Compound & Space group & System & Method & Remark & Result \\
\hline
K2NaLiPu2S6 & Cmcm & - & ML-HSE & - & electronic permittivity 5.12 \\
HfGa5O12 & Cmmm & - & ML-HSE & - & estimated band gap 0.06 eV \\
TiC & Cmmm & - & ML-r²SCAN & - & shear modulus 183 GPa \\
orthorhombic PtAsS & Pca2$_{1}$ & - & ML-r²SCAN & - & shear modulus 47.1 GPa \\
tetragonal KGa$_{5}$Te$_{8}$ & I$\bar{4}$m2 & temperature: 300 & ML-r2SCAN+rVV10 & - & mean lattice thermal conductivity with one isotope of each element at 300 K by the Boltzmann equation in r2SCAN 1.06 W/(m K) \\
AgAl5S8 & F-43m & - & ML-r2SCAN+rVV10 & - & shear modulus 34.9 GPa \\
orthorhombic CaF$_{2}$(201) surface & Pnma & from the bulk band edges & ML-r2SCAN+rVV10 & - & ionization energy 8.70 eV \\
orthorhombic BeCN$_{2}$ & Pmma & nitrogen diffusion via vacancies, ion charge: -3, path: the easiest & ML-r2SCAN on a learned potential's paths & - & migration barrier 1.71 eV \\
triclinic Cd$_{3}$Bi$_{4}$As$_{2}$ & P$\bar{1}$ & - & ML-r²SCAN & - & mean linear thermal expansion at 300 K 16.9 ppm/K \\
β-Al0.25Ga1.75O3/β-Al0.5In0.5GaO3 on β-Ga2O3(−201) & - & - & an ML model of a dielectric-dependent hybrid + spin-orbit coupling & this method failed a lab check & hole barrier from the first layer into the second -0.42 eV \\
monoclinic Cs$_{4}$Ra$_{2}$ClF$_{11}$ & P2$_{1}$/c & - & ML-HSE & - & estimated band gap 4.39 eV \\
cubic Ni$_{6}$HfO$_{8}$ & Fm$\bar{3}$m & - & ML-r2SCAN+U and HSE06 & - & static dielectric constant 11.4 \\
crystalline Nb3WC4 on amorphous HfO2 & - & - & ML-r²SCAN & a learned potential made the glass; this method failed a lab check & effective work function 4.14 eV \\
orthorhombic Hf$_{11}$Sc$_{6}$GaN$_{4}$ & Pmm2 & - & ML-GGA-PBEsol & - & estimated band gap 0.00 eV \\
tetragonal Zr$_{5}$NbBi$_{2}$ & P$\bar{4}$m2 & - & ML-r²SCAN & - & bulk modulus 112 GPa \\
monoclinic K$_{11}$Bi$_{5}$O$_{11}$ & Cm & La$_{\mathrm{O}}$ & ML-HSE & further charges may be stable & transition level above valence band (+1/0) 0.90 eV \\
Ba8AuO2 & C2/m & (10-1) surface & ML-GGA-PBEsol & - & surface energy 0.26 J/m² \\
trigonal Sr$_{3}$Nd$_{2}$Ga$_{3}$Ge$_{6}$Bi$_{4}$ & P$\bar{3}$1m & - & ML-r2SCAN+rVV10 & - & formation energy -0.57 eV per atom \\
Au4In3Si & Pmm2 & (100) surface & ML-r²SCAN & - & surface energy 0.66 J/m² \\
Y8NiSc3Te4 & R-3m & - & ML-r2SCAN+rVV10 & - & shear modulus 31.9 GPa \\
amorphous 35.7La$_{2}$O$_{3}$-45SiO$_{2}$-19.4Al$_{2}$O$_{3}$ (mol%) & - & - & ML-HSE & a learned potential made the glass & estimated gap with tail states 5.53 eV \\
monoclinic Dy$_{2}$Se$_{3}$ & C2/m & V$_{\mathrm{Se}}$ & ML-DD-RSH-CAM & further charges may be stable; 4f levels left out & transition level above valence band (0/-1) 2.61 eV \\
tetragonal Ti$_{3}$ReIr$_{2}$ & P4/mmm & - & ML-r²SCAN & - & bulk modulus 242 GPa \\
crystalline TaZrN$_{2}$/amorphous Al$_{2}$O$_{3}$ & - & - & ML-r²SCAN & a learned potential made the glass; this method failed a lab check & effective work function 4.53 eV \\
Zn$_{0.875}$Cd$_{0.125}$S$_{0.375}$Se$_{0.625}$/Al$_{0.25}$Ga$_{0.75}$P, strained to In$_{0.3125}$Al$_{0.6875}$P (001) & - & - & ML-HSE06 + spin-orbit coupling & this method failed a lab check & hole barrier from the first layer into the second -0.56 eV \\
trigonal Li$_{2}$Na$_{12}$S$_{7}$ & P$\bar{3}$ & - & ML-HSE & - & estimated band gap 3.49 eV \\
orthorhombic CaIn$_{3}$Sn(112) surface & Imma & - & ML-BEEF-vdW, on RPBE's structures & - & adsorption energy of O by BEEF-vdW -0.63 eV \\
orthorhombic Pd$_{3}$B & Pnma & B and Pd on each other's sites, charge: 0 & ML-r²SCAN & - & energy to exchange two nearby atoms 5.14 eV \\
monoclinic Th$_{3}$Ni$_{2}$Ta$_{4}$ & C2/m & V$_{\mathrm{Th}}^{0}$, Th-rich & ML-r²SCAN & - & formation energy 3.03 eV \\
amorphous 64.1ZrO$_{2}$-18.3Ta$_{2}$O$_{5}$-12.4B$_{2}$O$_{3}$-5.2SiO$_{2}$ (mol%) & - & - & ML-r2SCAN+rVV10 & a learned potential made the glass & formation energy -3.23 eV/atom \\
rhombohedral Ca$_{2}$Ti$_{8}$Fe$_{9}$Si$_{4}$Sb$_{4}$ & R$\bar{3}$m & - & ML-r²SCAN & - & shear modulus 71 GPa \\
monoclinic Ni$_{5}$BeO$_{6}$ & C2/m & V$_{\mathrm{O}}$ & ML-HSE & further charges may be stable & transition level above valence band (+1/0) 1.86 eV \\